These calculated values have been blurred a little, so none is exact

* monoclinic HfO$_2$, Sr–Ta defect pair (SrHf–TaHf): approximate HSE06 binding energy of the complex (energy cost of separating the pair) for Sr$_\text{Hf}^{-2}$ + Ta$_\text{Hf}^{0}$ ⇌ (Sr$_\text{Hf}$–Ta$_\text{Hf}$)$^{-2}$ -0.04 eV